Q: What does ML-r2SCAN shifted to the HSE06 gap give for Cs₂SOF₄ [Cmcm, orthorhombic]?
A: The predicted absorption onset relative to the band gap is 0.03 eV.

Task: estimate the ML-r2SCAN+U shifted to the HSE06 gap result for ordered Sr₀.₅Ca₀.₅Cr₃P₃O₁₂ [P2₁, monoclinic].
Answer: predicted absorption onset relative to the band gap 0.09 eV

Task: estimate the ML-r2SCAN shifted to the HSE06 gap result for Rb₂ReF₈ [C2/m, monoclinic].
Answer: predicted absorption onset relative to the band gap 1.58 eV

Task: estimate the ML-r2SCAN+rVV10 shifted to the HSE06 gap result for ordered Sn₀.₇₅Ge₀.₂₅Se₂ [P1, triclinic].
Answer: predicted absorption onset relative to the band gap 0.19 eV

Q: What does ML-r2SCAN+rVV10 shifted to the HSE06 gap give for In2Li2PaSe4 [C2/m]?
A: The predicted absorption onset relative to the band gap is 0.27 eV.

Q: What does ML-r2SCAN+rVV10 shifted to the HSE06 gap give for C₂₁H₁₅ClO [Cc, monoclinic]?
A: The predicted absorption onset relative to the band gap is 0.03 eV.

Task: estimate the ML-r2SCAN shifted to the HSE06 gap result for BaTa₂O₆ [P3̄, trigonal].
Answer: predicted absorption onset relative to the band gap 0.24 eV

Task: estimate the ML-r2SCAN+rVV10 shifted to the HSE06 gap result for Al₄H₁₄Br₁₆O₂ [P1̄, triclinic].
Answer: predicted absorption onset relative to the band gap 0.30 eV

Q: What does ML-r2SCAN shifted to the HSE06 gap give for Ac₂SnS₅ [Ccc2, orthorhombic]?
A: The predicted absorption onset relative to the band gap is 0.21 eV.

Task: estimate the ML-r2SCAN+rVV10 shifted to the HSE06 gap result for Pu₃H₆IBr₂ [R32, rhombohedral].
Answer: predicted absorption onset relative to the band gap 0.04 eV

Task: estimate the ML-r2SCAN+U shifted to the HSE06 gap result for K₃CeU₂O₉ [P3m1, trigonal].
Answer: predicted absorption onset relative to the band gap 1.07 eV

Task: estimate the ML-r2SCAN+U shifted to the HSE06 gap result for MgB₄O₇ [Cmcm, orthorhombic].
Answer: predicted absorption onset relative to the band gap 0.51 eV

Q: What does ML-r2SCAN+rVV10 shifted to the HSE06 gap give for ordered K₀.₂Na₀.₈Br [C2/m, monoclinic]?
A: The predicted absorption onset relative to the band gap is 0.02 eV.

Q: What does ML-r2SCAN+rVV10 shifted to the HSE06 gap give for C₉H₁₄N₄O₄ [P2₁, monoclinic]?
A: The predicted absorption onset relative to the band gap is 0.04 eV.

Q: What does ML-r2SCAN shifted to the HSE06 gap give for KNaSb₂IBrF₆ [C2, monoclinic]?
A: The predicted absorption onset relative to the band gap is 0.13 eV.

Q: What does ML-r2SCAN+U+rVV10 shifted to the HSE06 gap give for InTiI4 [P2/m]?
A: The predicted absorption onset relative to the band gap is 0.15 eV.